Machine-learning estimates, not calculations

Calculations on cubic CaO (100) on an orthorhombic CaSO<sub>4</sub> (010) substrate with ML-r2SCAN+rVV10 yield a work of separation per unit area of 0.49 J/m^2. Calculations on Fm-3m CeO2(110) on F-43m ThNiSn(110) with ML-r2SCAN+rVV10 yield a work of separation per unit area of 1.79 J/m^2. With ML-r2SCAN+rVV10, we obtain for I4/mcm W2B(001) on Fd-3m NdPt2(100) a work of separation per unit area of 4.57 J/m^2. Calculations on P63/mmc Pt2Si3(10-10) on Fm-3m SrO(100) with ML-r2SCAN+rVV10 (remark: this method failed a lab check: work of separation) yield a work of separation per unit area of 1.16 J/m^2. Calculations on cubic AuZn (111) on a hexagonal CdSe (0001)B substrate with ML-r2SCAN+rVV10 (remark: this method failed a lab check: work of separation) yield a work of separation per unit area of 1.33 J/m^2. Calculations on P63/mmc Ru(0001) on P-3m1 Sb2Te(0001) with ML-r2SCAN+rVV10 yield a work of separation per unit area of 2.24 J/m^2. With ML-r2SCAN+rVV10, we obtain for monoclinic Sr<sub>2</sub>Ru<sub>3</sub>O<sub>10</sub> (100) on a W (110) (Im-3m) substrate a work of separation per unit area of 3.23 J/m^2. With ML-r2SCAN+rVV10, we obtain for hexagonal PtSn (10-10) on an orthorhombic Ru<sub>2</sub>Si (100) substrate a work of separation per unit area of 2.93 J/m^2. With ML-r2SCAN+rVV10, we obtain for orthorhombic Ni<sub>2</sub>Si (101) on a cubic Ir (100) substrate a work of separation per unit area of 5.06 J/m^2. With ML-r2SCAN+rVV10, we obtain for tetragonal Nb<sub>21</sub>S<sub>8</sub> (100) on a rhombohedral NiS (11-20) substrate a work of separation per unit area of 2.63 J/m^2. With ML-r2SCAN+rVV10, we obtain for the interface between Nb (110) and Bi<sub>2</sub>O<sub>3</sub> (010) (bismite structure) (remark: this method failed a lab check: a work of adhesion's change between two substrates) an interface separation energy of 2.14 J/m^2. Calculations on orthorhombic Cu<sub>3</sub>Al (100) on a tetragonal Ba<sub>2</sub>TiSi<sub>2</sub>O<sub>8</sub> (100) substrate with ML-r2SCAN+rVV10 (remark: this method failed a lab check: work of separation) yield a work of separation per unit area of 0.83 J/m^2. Calculations on Fm-3m Ir2P(110) on Fm-3m RbF(100) with ML-r2SCAN+rVV10 (remark: this method failed a lab check: work of separation) yield a work of separation per unit area of 0.39 J/m^2. With ML-r2SCAN+rVV10, we obtain for tetragonal PdHg (110) on a hexagonal NdGa<sub>2</sub> (10-12) substrate a work of separation per unit area of 2.15 J/m^2. Calculations on cubic PrCd (100) on an orthorhombic Cs<sub>2</sub>S<sub>3</sub> (010) substrate with ML-r2SCAN+rVV10 (remark: this method failed a lab check: work of separation) yield a work of separation per unit area of 1.62 J/m^2. With ML-r2SCAN+rVV10, we obtain for hexagonal Ru (0001) on a rhombohedral PdCoO<sub>2</sub> (0001) substrate a work of separation per unit area of 5.39 J/m^2. Calculations on monoclinic HfSe<sub>3</sub> (001) on a rhombohedral CsICl<sub>2</sub> (01-12) substrate with ML-r2SCAN+rVV10 yield a work of separation per unit area of 0.18 J/m^2. With ML-r2SCAN+rVV10, we obtain for Ga(010) on Ti-ended Ti5Si3(10−11) (Mn5Si3 structure) (remark: this method has passed no lab check, and failed one on pairs that react) an interface separation energy of 3.11 J/m^2. Calculations on hexagonal VB<sub>2</sub> (10-12) on a cubic CoO (100) substrate with ML-r2SCAN+rVV10 (remark: this method failed a lab check: work of separation) yield a work of separation per unit area of 2.53 J/m^2. Calculations on cubic PrMg (111) on a rhombohedral Sr<sub>3</sub>P<sub>2</sub>O<sub>8</sub> (0001) substrate with ML-r2SCAN+rVV10 (remark: this method failed a lab check: work of separation) yield a work of separation per unit area of 1.31 J/m^2. Calculations on tetragonal Ni<sub>3</sub>P (100) on a cubic SrS (100) substrate with ML-r2SCAN+rVV10 (remark: this method failed a lab check: work of separation) yield a work of separation per unit area of 1.38 J/m^2. With ML-r2SCAN+rVV10, we obtain for hexagonal MoC (10-11) on a cubic ThRh<sub>3</sub> (111) substrate a work of separation per unit area of 3.79 J/m^2. Calculations on Fm-3m MgO(100) on Fm-3m Ba2MgWO6(100) with ML-r2SCAN+rVV10 yield a work of separation per unit area of 2.12 J/m^2. Calculations on monoclinic ZrS<sub>3</sub> (001) on a tetragonal CuGaS<sub>2</sub> (110) substrate with ML-r2SCAN+rVV10 yield a work of separation per unit area of 0.35 J/m^2.